Properties predicted by machine learning

Crystal & Space group & Case & Method & Remark & Result \\
\hline
crystalline Nb$_{3}$ZrN$_{4}$ in contact with a-ZrO$_{2}$ & - & - & ML-r²SCAN & a learned potential made the glass; this method failed a lab check & effective work function 3.58 eV \\
GePAu$_{2}$ (411) surface & #10 & - & ML-r²SCAN & - & adsorption energy of O by r2SCAN 0.16 eV \\
Sc$_{3}$AlGa$_{2}$O$_{9}$ & #63 & interstitial aluminum & ML-HSE06 & further charges may be stable & transition level above valence band (0/-1) 5.10 eV \\
AuSbS & #29 & - & ML-r²SCAN+rVV10 & - & hole mass 0.55 m_e \\